Task: estimate the ML-RPBE result for the (110) surface of HfTiRh4Zn2 (space group P4/mmm).
Answer: RPBE adsorption energy of H -0.59 eV

Q: What does ML-DFT (r2SCAN) give for a WIr contact on β-Ga2O3(-201)?
A: The specific interfacial energy is 2.19 J m⁻².

Task: estimate the ML-DFT (r2SCAN) result for amorphous Si52Y25Sr23 oxynitride with 18% N (remark: a learned potential made the glass).
Answer: E_form -2.91 eV atom⁻¹

Task: estimate the ML-HSE06 + SOC result for the interface of ZnCdSe (37.5% Zn) with InAlP (87.5% In), strained to InP (110) (remark: this method failed a lab check).
Answer: band offset CBM(In0.875Al0.125P) − CBM(Zn0.375Cd0.625Se) 0.26 eV

Q: What does an ML model of the study of adsorption in HSE06 (starting from r²SCAN's structures) give for the (0001) surface of BaHfV2O8 (space group P-3m1)?
A: The OH adsorption energy (HSE06) is 2.64 eV.

Task: estimate the ML-r²SCAN+rVV10 result for H3BO3 (space group P-1).
Answer: bulk modulus 22.2 GPa

Task: estimate the ML-r²SCAN+rVV10 result for amorphous Ga2O3–Ta2O5 (81 mol% Ga2O3, 19 mol% Ta2O5) (remark: a learned potential made the glass).
Answer: ρ 5.87 g/cc

Task: estimate the ML-r²SCAN+rVV10 result for a-Si0.61Al0.23Ti0.16O1.885 (remark: a learned potential made the glass).
Answer: ρ 2.53 g/cc

Task: estimate the ML-r²SCAN with HSE06 band edges result for a NbH2 contact on Si(111) (remark: this method failed a lab check).
Answer: n-type barrier height 0.37 eV

Q: What does ML-DFT (r2SCAN) give for LaYCuPdO6 (space group P21/c)?
A: The estimated bandgap is 0.65 eV.

Task: estimate the ML-r²SCAN+rVV10 result for Pt(111) on Nb-ended NbB2(0001) (aluminium diboride structure) (remark: this method failed a lab check).
Answer: work of separation 5.97 J m⁻²

Task: estimate the ML-DFT (r2SCAN) result for amorphous P76H24 at 2.066 g/cm³ (remark: a learned potential made the glass).
Answer: static dielectric constant ε0 11.6

Q: What does ML-DFT (r2SCAN) give for the (01-12) surface of OsPt7BeCo3 (space group R3m)?
A: The surface energy γ is 1.96 J m⁻².

Task: estimate the ML-DFT (r2SCAN) result for LaHgGePS6 (space group R3).
Answer: high-frequency dielectric constant ε∞ (r2SCAN) 5.86

Q: What does ML-DFT (r2SCAN) give for F3Ir(HN)3 (space group P6_3/m)?
A: The mh* is 8.5 m_0.

Task: estimate the ML-DFT (r2SCAN) result for Sc3Pd5 (space group Pmm2).
Answer: shear modulus of elasticity 35.5 GPa

Q: What does ML-r²SCAN+rVV10 give for the Cu(111)/VB(101) (CrB structure) interface (remark: this method failed a lab check)?
A: The work of separation is 3.58 J m⁻².

Q: What does ML-r²SCAN with HSE06 band edges give for the La_Ca defect in CaGa2O4 (space group Pna2_1) (remark: further charges may be stable)?
A: The (+/0) donor level above the valence band is 4.84 eV.

Task: estimate the ML-r²SCAN+rVV10 result for a film of tetragonal W2B(001) on cubic La(100) (remark: this method failed a lab check).
Answer: work of separation 3.10 J m⁻²

Q: What does ML-DFT (r2SCAN) give for ErInSiRu2 (space group I4/mmm)?
A: The unscreened plasma frequency is 3.29 eV.

Q: What does ML-r²SCAN+rVV10 give for C10H16Br5Mn3N4Se2 (space group C2/c)?
A: The mh* is 13.6 m_0.

Task: estimate the ML-r²SCAN+U result for Lu6ZrTi2Mn3O18 (space group P2_1/c).
Answer: shear modulus of elasticity 72 GPa

Q: What does ML-DFT (r2SCAN) give for the (11-20) surface of Fr2NaEr3O6 (space group R-3) (from the bulk band edges) (remark: 4f levels left out)?
A: The ionisation energy is 3.44 eV.

Q: What does ML-r²SCAN with HSE06 band edges give for the I_O defect in LuBiO3 (space group Pnma) (at the chemical potential limit most favorable to the defect) (remark: further charges may be stable)?
A: The formation energy ΔEf with the Fermi level at the center of the bandgap is 4.63 eV.